Estimates from a network trained on simulations (not first-principles results):

* Hf$_{2}$Ga/GaN(10$\bar{1}$0) Schottky contact: ML-r2SCAN with HSE06 band edges (remark: this method failed a lab check) Schottky barrier height for electrons 0.6 eV